Properties predicted by machine learning for known or invented materials (not first-principles results)

- amorphous Te52Nb48 oxide: ML-r²SCAN+rVV10 (remark: a learned potential made the glass) formation energy per atom (E_form) -1.99 eV/atom
- BeSnAsP [No. 24]: ML-r²SCANh ε∞ 10.0
- Ag3Bi3NpS8 [No. 166], pair of Ag_Bi and Bi_Ag antisite defects, charge: 0: ML-r²SCAN formation energy of a close antisite pair 0.25 eV
- Y2Si4N7 [No. 1], (1-10) face: ML-PBEsol γ_surf 1.76 J/m2